At the ML-r²SCAN+rVV10 level, monolayer WSSe (Se side down) on Rh(111) shows an ideal work of separation (unrelaxed) of 1.23 J/m^2. At the ML-r²SCAN+rVV10 level, the Sc(10-10)/MoSi2N4 monolayer junction shows an ideal work of separation (unrelaxed) of 0.48 J/m^2. According to ML-r²SCAN+rVV10, the TiSe2/GeSe monolayer junction has an ideal work of separation (unrelaxed) of 0.34 J/m^2. At the ML-r²SCAN+rVV10 level, the Cu(100)/BiOBr monolayer junction shows an ideal work of separation (unrelaxed) of 0.50 J/m^2. According to ML-r²SCAN+rVV10, the NbSe2/BiOBr monolayer junction has an ideal work of separation (unrelaxed) of 0.23 J/m^2. At the ML-r²SCAN+rVV10 level, the Cu(100)/SnO monolayer junction shows an ideal work of separation (unrelaxed) of 1.24 J/m^2. According to ML-r²SCAN+rVV10, the PdTe2/Bi2Se3 monolayer junction has an ideal work of separation (unrelaxed) of 0.30 J/m^2. At the ML-r²SCAN+rVV10 level, the Hf(10-10)/GaS monolayer junction shows an ideal work of separation (unrelaxed) of 6.13 J/m^2. At the ML-r²SCAN+rVV10 level, the Ru(11-20)/InSe monolayer junction shows an ideal work of separation (unrelaxed) of 4.27 J/m^2. At the ML-r²SCAN+rVV10 level, the Sn(101)/PtTe2 monolayer junction shows an ideal work of separation (unrelaxed) of 0.53 J/m^2. At the ML-r²SCAN+rVV10 level, the Ni(111)/antimonene monolayer junction shows an ideal work of separation (unrelaxed) of 1.63 J/m^2. According to ML-r²SCAN+rVV10, the TiTe2/MoSe2 monolayer junction has an ideal work of separation (unrelaxed) of 0.28 J/m^2. At the ML-r²SCAN+rVV10 level, the RuAl(110)/BiOI monolayer junction shows an ideal work of separation (unrelaxed) of 0.70 J/m^2. At the ML-r²SCAN+rVV10 level, the PtTe/SnS2 monolayer junction shows an ideal work of separation (unrelaxed) of 0.26 J/m^2. According to ML-r²SCAN+rVV10, the HfN(100)/InSe monolayer junction has an ideal work of separation (unrelaxed) of 2.21 J/m^2. According to ML-r²SCAN+rVV10, the VS2/MoS2 monolayer junction has an ideal work of separation (unrelaxed) of 0.33 J/m^2. According to ML-r²SCAN+rVV10, the Mo(111)/SnO monolayer junction has an ideal work of separation (unrelaxed) of 1.83 J/m^2. According to ML-r²SCAN+rVV10, the Pd(110)/MoS2 monolayer junction has an ideal work of separation (unrelaxed) of 1.66 J/m^2. At the ML-r²SCAN+rVV10 level, the Zr(0001)/GaTe monolayer junction shows an ideal work of separation (unrelaxed) of 2.22 J/m^2. At the ML-r²SCAN+rVV10 level, the Sb(0001)/ZrNCl monolayer junction shows an ideal work of separation (unrelaxed) of 0.20 J/m^2. According to ML-r²SCAN+rVV10, the TiN(110)/ZrS2 monolayer junction has an ideal work of separation (unrelaxed) of 1.72 J/m^2. According to ML-r²SCAN+rVV10, the NiAl(110)/h-BN monolayer junction has an ideal work of separation (unrelaxed) of 0.30 J/m^2. At the ML-r²SCAN+rVV10 level, the VN(100)/WSi2N4 monolayer junction shows an ideal work of separation (unrelaxed) of 0.43 J/m^2. At the ML-r²SCAN+rVV10 level, the W(110)/α-In2Se3 monolayer (tetrahedral In down) junction shows an ideal work of separation (unrelaxed) of 5.14 J/m^2.